ML estimates (not simulated directly)

KYW2O8 (R3m, #160) by ML-r²SCAN → density of states effective mass of holes 7.3 m0
Rb2LiVSe4 (P-1, #2) by ML-r2SCAN+rVV10 → density of states effective mass of holes 2.81 m0
CsRbSn2As2 (P3m1, #156) by ML-r2SCAN+rVV10 → density of states effective mass of holes 0.90 m0
YReF7 (P21/c, #14) by ML-r²SCAN → density of states effective mass of holes 21.4 m0
C14H12CoN8 (P-1, #2) by ML-r2SCAN+rVV10 → density of states effective mass of holes 9.5 m0
HfZr7Si4O24 (P41212) by ML-r²SCAN → density of states effective mass of holes 7.2 m0
Rb2Li2LuTlCd2F12 (P-1) by ML-r²SCAN → density of states effective mass of holes 8.7 m0
Cs7LiTe12 (Cmc21, #36) by ML-r2SCAN+rVV10 → density of states effective mass of holes 3.79 m0
orthorhombic LaLuO3 by ML-r²SCAN → density of states effective mass of holes 3.13 m0
Rb4Zn4AsP3Se12 (Imm2, #44) by ML-r2SCAN+rVV10 → density of states effective mass of holes 3.63 m0
Na2CuSbO4 (I-4, #82) by ML-r²SCAN → density of states effective mass of holes 14.4 m0
CdZnSnTe4 (I-4, #82) by ML-r²SCAN → density of states effective mass of holes 1.02 m0